Estimates for ideal, clean interfaces

Compound, Method, Remark, Work of separation [J/m²]
cubic CoGa(111) on a CsCl-type TbZn(110) substrate, ML-r2SCAN+rVV10, -, 3.55
C40 NbGe2(10-10) on a bcc Nb(100) substrate, ML-r2SCAN+rVV10, -, 4.08
β-KBiS2(10-14) on an orthorhombic Sr2PdO3(001) substrate, ML-r2SCAN+rVV10, -, 0.72
CuZn(110) on top of 4H-type SiC(10−10), ML-r2SCAN+rVV10, this method failed its lab check, 2.6
bcc Na(110) on an orthorhombic BaI2(101) substrate, ML-r2SCAN+rVV10, this method failed a lab check: work of separation, 0.31
tetragonal HgCdTe2(001) [zincblende (100)] on a cubic NaF(100) substrate, ML-r2SCAN+rVV10, -, 0.26
cubic ZrRh3(100) on a perovskite YScO3(001) substrate, ML-r2SCAN+rVV10, this method failed a lab check: work of separation, 1.95
orthorhombic BiTi8O7(010) on a tetragonal MoSi2(101) substrate, ML-r2SCAN+rVV10, -, 2.02
Ag(111) on Si-ended La2SiO5(010) (X1 oxyorthosilicate structure), ML-r2SCAN+rVV10, this method failed a lab check: a work of adhesion's change between two substrates, 0.68
rutile IrO2(100) on a cubic SiGe(110) substrate, ML-r2SCAN+rVV10, this method failed a lab check: work of separation, 3.01
Al(111) on top of W-terminated WC(0001), ML-r2SCAN+rVV10, "this method has passed no lab check, and failed one on pairs that react", 4.39
P42/mnm TaO2(100) on R-3 La4Ti3O12(0001), ML-r2SCAN+rVV10, this method failed a lab check: work of separation, 0.88
hexagonal Zn(0001) on a rhombohedral RbLuO2(0001) substrate, ML-r2SCAN+rVV10, this method failed a lab check: work of separation, 0.4
trigonal Ti2O(01-11) on a spinel Co3O4(100) substrate, ML-r2SCAN+rVV10, this method failed a lab check: work of separation, 5.34
Pmmn Cu3Al(100) on P42/mnm NiF2(100), ML-r2SCAN+rVV10, this method failed a lab check: work of separation, 0.71
cubic ZrC(100) on a cubic V3Sb(100) substrate, ML-r2SCAN+rVV10, -, 3.51
L10 MnPt(110) on an anti-ThCr2Si2-type Gd2BiO2(101) substrate, ML-r2SCAN+rVV10, -, 2
hexagonal Ho(10-11) on a hexagonal SrAg5(10-10) substrate, ML-r2SCAN+rVV10, -, 2.44
hexagonal Cr2AlC(0001) on a WC-type ZrTe(11-20) substrate, ML-r2SCAN+rVV10, -, 2.91
Ibam Ti6Ge5(010) on Pm-3m VRh3(110), ML-r2SCAN+rVV10, -, 4.91
tetragonal TiAl(001) on a trigonal MgI2(0001) substrate, ML-r2SCAN+rVV10, this method failed a lab check: work of separation, 0.42
fcc Al(100) on a cubic Ir(111) substrate, ML-r2SCAN+rVV10, -, 5.51
orthorhombic YFeO3(001) on an orthorhombic GeSe(001) substrate, ML-r2SCAN+rVV10, -, 0.73
L21 Co2FeAl(100) on a rhombohedral Pt2Te3(0001) substrate, ML-r2SCAN+rVV10, -, 1.91
tetragonal Ag4SiO4(110) on a wolframite InNbO4(010) substrate, ML-r2SCAN+rVV10, -, 1.13
CsCl-type PrCd(100) on a hexagonal HfB2(0001) substrate, ML-r2SCAN+rVV10, -, 3.94
P63/mmc Re(10-10) on P63/mmc Ta2AlC(0001), ML-r2SCAN+rVV10, -, 6.08
cubic ScPt3(100) on a fcc Rh(100) substrate, ML-r2SCAN+rVV10, -, 4.49
cubic NiAl(110) on a rhombohedral As(0001) substrate, ML-r2SCAN+rVV10, -, 0.93
tetragonal FePt(001) on a tetragonal W2B(101) substrate, ML-r2SCAN+rVV10, -, 5.61
Pmmn CrSBr(001) on P3121 GaAsO4(01-12), ML-r2SCAN+rVV10, -, 0.17
hexagonal Hf5Si3(10-11) on a rhombohedral RbHoS2(10-14) substrate, ML-r2SCAN+rVV10, this method failed a lab check: work of separation, 1.46